Wherever a method is named below, the value is a machine-learned estimate of what it would give, not a calculation or measurement. Some random noise has been added.

ML-r2SCAN+rVV10 predicts the work of separation for Sc(0001)/Ta-ended Ta$_{2}$B(001) with chlorine at 8.5 atoms per nm² between film and substrate (remark: this method has passed no lab check, and failed one on pairs that react) to be about 0.61 J/m^2.
For the W(110)/N-ended tungsten carbide-type TaN(10$\bar{1}$2) interface after the addition of fluorine at an areal density of 10.5 nm^-2 (remark: not checked against measurements), the work of separation expected from ML-r²SCAN is 0.5 J/m^2.
Note on the Tl(0001)/Zr-ended Zr$_{2}$SnC(0001) boundary decorated with 8.7e14 hydrogen atoms per square centimetre (remark: this method has passed no lab check, and failed one on pairs that react): work of separation after relaxation with ML-r2SCAN+rVV10 is about 1.11 J/m^2.
What does ML-r2SCAN+rVV10 give for the relaxed work of separation (impurity left on the energetically preferred surface) of Ni(001) in contact with N-ended ε-TaN-type TaN(11$\bar{2}$1) across an interface containing 0.82 ML of boron (remark: this method has passed no lab check, and failed one on pairs that react)? 2.9 J/m^2.
In ML-r²SCAN, the film-substrate work of separation (including relaxation, with the impurity remaining on the surface where it is more stable) associated with RuAl(110) deposited over 9.5 chlorine atoms per square nanometre on MoC(10$\bar{1}$0) (remark: not checked against measurements) is about 0.0 J/m^2.
For an overlayer of V(110) on YOF(0001) with carbon at 0.62 monolayer coverage at the buried interface (remark: not checked against measurements), the interfacial work of separation expected from ML-r²SCAN is 0.5 J/m^2.
According to ML-r²SCAN, the interfacial work of separation for Mo(110)/Hf-ended SrHfO$_{3}$(101) with 1.4e15 boron atoms per square centimetre between film and substrate (remark: not checked against measurements) equals 1.5 J/m^2.
Here the relaxed interfacial work of separation for TiN(001) bonded to Pd$_{2}$Si(11$\bar{2}$1) with boron at 0.58 monolayer coverage in between (remark: not checked against measurements) is given by ML-r²SCAN as about 1.56 J/m^2.
Q: What is the ML-r2SCAN+rVV10 work of separation (relaxed, with the impurity staying on whichever surface gives the lower energy) for LiNbO$_{3}$(11$\bar{2}$0) covered first with 11.0 atoms of zirconium per square nanometre and then with Au(111) (remark: this method failed a lab check: a work of adhesion's change between two substrates)? A: 2.5 J/m^2.
The ML-r2SCAN+rVV10 film-substrate work of separation (including relaxation, with the impurity remaining on the surface where it is more stable) for Rh(001) on rutile-type TiO$_{2}$(110) with 0.95 ML of nitrogen trapped beneath the film (remark: this method failed a lab check: a work of adhesion's change between two substrates) is 0.4 J/m^2.
The ML-r²SCAN number for the work of separation of a layer of RuAl(110) on a substrate of LaAlO$_{3}$(10$\bar{1}$4) with a sheet density of 9.9e14 boron atoms per cm² sandwiched between them (remark: not checked against measurements) is 1.7 J/m^2.
Next is the interface between Ti(0001) and ZnF$_{2}$(100) containing sulfur at an areal density of 5.5 nm^-2 (remark: not checked against measurements), where ML-r²SCAN puts the relaxed work of separation (cost per unit area of detaching the film, with the impurity on the more favourable face) at about 1.9 J/m^2.
If you need the relaxed work of adhesion for Ni(001) on SrO-ended SrTiO$_{3}$(001) with boron at a coverage of 0.62 ML trapped beneath the film (remark: not checked against measurements), ML-r²SCAN gives 2.0 J/m^2.
The work of separation (relaxed separated slabs minus the joined interface, per unit area, with the impurity on its preferred side) that ML-r2SCAN+rVV10 assigns to Ca(111) in contact with TaN-ended Ta$_{2}$N($\bar{1}$2$\bar{1}$1) across an interface containing 8.8e14 boron atoms per square centimetre (remark: this method has passed no lab check, and failed one on pairs that react) is 2.78 J/m^2.
